ML-r²SCAN+rVV10 gives a film of PdCoO₂(0001) on SrMg(110) (remark: this method failed a lab check) a work of separation of 4.54 J/m².